Compound, Space group, Functional, Remark, Result
Ca23ZrW7PoO48, P-1, ML-DFT (r2SCAN), -, effective mass of holes 6.7 m₀
ThGa4C4(130), I4/m, an ML model of the study of adsorption in HSE06+D4 (starting from r²SCAN's structures), -, E_ads of CO (HSE06+D4) -1.53 eV
P3121 Se(10-10) on F-43m BN(110), -, ML-r²SCAN+rVV10, this method failed a lab check, work of separation W_sep 0.31 J/m^2
Ag7Se, Fm-3m, ML-DFT (r2SCAN), without LO-TO splitting, highest optical phonon frequency at Γ 166 cm⁻¹